junction between In0.0625Al0.25Ga0.6875As and Cd0.25Mg0.75S, strained to Si (001) by ML-HSE06 with spin–orbit coupling (remark: this method failed a lab check) -> valence band lineup (In0.0625Al0.25Ga0.6875As measured from Cd0.25Mg0.75S) 2.18 eV
Si2NiH7Au (P-1) by ML-r²SCAN -> formation energy 0.03 eV atom⁻¹
Ni2ZrGa (Fm-3m) by ML-r²SCAN -> intrinsic resistivity at 300 K 91 uOhm cm
junction between In0.8125Ga0.1875As0.6875P0.3125 and MgS0.75Se0.125Te0.125, strained to Al0.5625Ga0.4375As (110) by ML-HSE06 with spin–orbit coupling (remark: this method failed a lab check) -> valence band lineup (In0.8125Ga0.1875As0.6875P0.3125 measured from MgS0.75Se0.125Te0.125) 1.65 eV
TiN (001)/antifluorite-structured Li2O (111) interface by ML-r²SCAN+rVV10 (remark: this method failed a lab check) -> separation work 0.74 J m⁻²
trigonal Sr3Mn2NaO9 (P-3m1, #164) by ML-r²SCAN+U -> plasma frequency ω_p 1.27 eV
HfCo on Si(111) by ML-r²SCAN with HSE06 band edges (remark: this method failed a lab check) -> Schottky barrier to the conduction band 0.37 eV
tetragonal TiNbNZn (P4mm, #99) by ML-r²SCAN -> plasma frequency ω_p 2.84 eV
amorphous As0.35S0.35Ge0.3 by ML-HSE (remark: a learned potential made the glass) -> estimated band gap (tail states excluded) 1.93 eV
Al(Ir) alloy at 800 K by ML-r²SCAN -> grain boundary segregation free energy -0.62 eV
bcc W, W vacancy hopping, path: the easiest by ML-r²SCAN on a learned potential's paths -> migration energy ΔE_m 2.08 eV
tetragonal Sr22Cr7Cu2S42O3 (P-42m, #111) by ML-r²SCAN -> electronic part of the relative permittivity at the r²SCAN level 6.36
trigonal K3LaSb2 (0001) surface (P-3m1, #164) by ML-r²SCAN -> specific surface energy 0.23 J m⁻²
rhombohedral Gd6CuO12 (0001) surface (R-3, #148) by ML-r²SCAN -> IP 5.91 eV
ZrTa3Re4 (Im-3m) by ML-r²SCAN -> compression modulus 276 GPa
tetragonal Mn3ZnSi2Ag2Se9 (I-4, #82), substitutional Sb impurity at the Si site by ML-r²SCAN with HSE06 band edges (remark: further charges may be stable) -> (0/-1) defect level above the top of the valence band 1.52 eV